Estimated by a model fitted to DFT

{"compound": "orthorhombic NiSi (001) on top of TaN (11-20) (P-6m2)", "method": "ML-r2SCAN+rVV10", "work of separation [J/m²]": 3.93}
{"compound": "cubic PdCu3 (111) on top of tetragonal Cs2HgO2 (001)", "method": "ML-r2SCAN+rVV10", "remark": "this method failed a lab check: work of separation", "work of separation [J/m²]": 0.5}
{"compound": "P42/mnm V8N(110) on P63/mmc AgCoO2(10-10)", "method": "ML-r2SCAN+rVV10", "remark": "this method failed a lab check: work of separation", "work of separation [J/m²]": 4.13}
{"compound": "cubic SrZrO3 (110) on top of cubic Co3O4 (110)", "method": "ML-r2SCAN+rVV10", "work of separation [J/m²]": 2.57}
{"compound": "K(110) on LaGaO3(120) (orthorhombic perovskite structure)", "method": "ML-r2SCAN+rVV10", "remark": "this method failed a lab check: a work of adhesion's change between two substrates", "work of separation [J/m²]": 0.76}
{"compound": "hexagonal close-packed Os (0001) on top of cubic HfRu (110)", "method": "ML-r2SCAN+rVV10", "work of separation [J/m²]": 4.97}
{"compound": "monoclinic HfS3 (001) on top of orthorhombic Sc2S3 (001)", "method": "ML-r2SCAN+rVV10", "work of separation [J/m²]": 0.45}
{"compound": "cubic MgPd (100) on top of orthorhombic Zr2Se (010)", "method": "ML-r2SCAN+rVV10", "work of separation [J/m²]": 3.03}
{"compound": "hexagonal MoC (11-20) on top of hexagonal YSi2 (10-11)", "method": "ML-r2SCAN+rVV10", "work of separation [J/m²]": 2.81}
{"compound": "Pb (111)/ZrO2 (100) (polar orthorhombic hafnia type)", "method": "ML-r2SCAN+rVV10", "remark": "this method failed a lab check: a work of adhesion's change between two substrates", "work of separation [J/m²]": 0.45}
{"compound": "cubic Ni3Ge (110) on top of trigonal V6C5 (0001)", "method": "ML-r2SCAN+rVV10", "work of separation [J/m²]": 4.99}
{"compound": "Pnnm RuP2(010) on I-42d CuInSe2(103)", "method": "ML-r2SCAN+rVV10", "work of separation [J/m²]": 1.22}
{"compound": "Pd (001)/B-ended CuAl2-type W2B (001)", "method": "ML-r2SCAN+rVV10", "remark": "this method has passed no lab check, and failed one on pairs that react", "work of separation [J/m²]": 4.44}
{"compound": "CaCu5-type YCo5 (0001) on top of trigonal La2O2Se (0001)", "method": "ML-r2SCAN+rVV10", "remark": "this method failed a lab check: work of separation", "work of separation [J/m²]": 1.38}
{"compound": "cubic TiW (100) [bcc (100)] on top of orthorhombic CaSc2O4 (001)", "method": "ML-r2SCAN+rVV10", "remark": "this method failed a lab check: work of separation", "work of separation [J/m²]": 2.33}
{"compound": "rhombohedral Pt2Te3 (0001) on top of hexagonal ZrB2 (11-20)", "method": "ML-r2SCAN+rVV10", "work of separation [J/m²]": 1.5}
{"compound": "cubic LaPd3 (111) on top of orthorhombic Nb2C (100)", "method": "ML-r2SCAN+rVV10", "work of separation [J/m²]": 3.3}
{"compound": "C15 PrPt2 (100) on top of body-centered cubic W (111)", "method": "ML-r2SCAN+rVV10", "work of separation [J/m²]": 4.17}
{"compound": "Cd (0001)/Mo-ended CuAl2-type Mo2B (001)", "method": "ML-r2SCAN+rVV10", "remark": "this method has passed no lab check, and failed one on pairs that react", "work of separation [J/m²]": 2.66}
{"compound": "orthorhombic HfSi (210) on top of hexagonal Nb3Se4 (10-10)", "method": "ML-r2SCAN+rVV10", "work of separation [J/m²]": 1.48}
{"compound": "Fm-3m Ca(111) on Fm-3m VN(100)", "method": "ML-r2SCAN+rVV10", "work of separation [J/m²]": 1.43}
{"compound": "NiAl (110)/TiO2 (001) (brookite type)", "method": "ML-r2SCAN+rVV10", "remark": "this method failed a lab check: a work of adhesion's change between two substrates", "work of separation [J/m²]": 1.29}
{"compound": "t-HfO2 (101) on top of tetragonal TbPO4 (100)", "method": "ML-r2SCAN+rVV10", "work of separation [J/m²]": 1.57}
{"compound": "cubic HoTl (100) on top of C49 HfGe2 (001)", "method": "ML-r2SCAN+rVV10", "work of separation [J/m²]": 2.66}
{"compound": "hexagonal Be (10-10) on top of orthorhombic La4O4Se3 (100)", "method": "ML-r2SCAN+rVV10", "remark": "this method failed a lab check: work of separation", "work of separation [J/m²]": 0.95}
{"compound": "Cmcm YGe3(010) on F-43m YPtSb(110)", "method": "ML-r2SCAN+rVV10", "remark": "this method failed a lab check: work of separation", "work of separation [J/m²]": 1.89}
{"compound": "Ti (0001)/Ti-ended aluminium diboride-type TiB2 (0001)", "method": "ML-r2SCAN+rVV10", "remark": "this method has passed no lab check, and failed one on pairs that react", "work of separation [J/m²]": 4.49}
{"compound": "body-centered cubic Nb (111) on top of cubic BaMoO3 (100)", "method": "ML-r2SCAN+rVV10", "work of separation [J/m²]": 3.48}
{"compound": "Pm-3m MgPd(110) on Ia-3 La2O3(110)", "method": "ML-r2SCAN+rVV10", "remark": "this method failed a lab check: work of separation", "work of separation [J/m²]": 1.07}
{"compound": "I41/amd Sn(101) on Fm-3m CoSi2(110)", "method": "ML-r2SCAN+rVV10", "work of separation [J/m²]": 1.86}
{"compound": "3C-Ag (111) on top of tetragonal PrOI (001)", "method": "ML-r2SCAN+rVV10", "remark": "this method failed a lab check: work of separation", "work of separation [J/m²]": 0.33}
{"compound": "cubic PrB6 (111) on top of cubic HoTl (111)", "method": "ML-r2SCAN+rVV10", "work of separation [J/m²]": 1.84}